Formula & Symmetry & Theory & Absorption coefficient at 589 nm from direct transitions [per μm] \\
\hline
Na$_{4}$NiPdO$_{6}$ & C2 & ML-r2SCAN+U shifted to the HSE06 gap & 0 \\
Bi$_{2}$RhSe$_{4}$Cl & C2/m & ML-r2SCAN+rVV10 shifted to the HSE06 gap & 21 \\
Mg4Se3S & I-42m & ML-r2SCAN+rVV10 shifted to the HSE06 gap & 0 \\
AlRhSe$_{3}$ & I4/mmm & ML-r2SCAN+rVV10 shifted to the HSE06 gap & 6 \\
AgAs$_{15}$O$_{40}$ & C2 & ML-r2SCAN shifted to the HSE06 gap & 0 \\
PdSiTe$_{3}$ & C2/m & ML-r2SCAN+rVV10 shifted to the HSE06 gap & 21 \\
K$_{2}$RbCoH$_{6}$ & Fm$\bar{3}$m & ML-r2SCAN shifted to the HSE06 gap & 0 \\
ScCrF6 & P-31c & ML-r2SCAN+U shifted to the HSE06 gap & 0 \\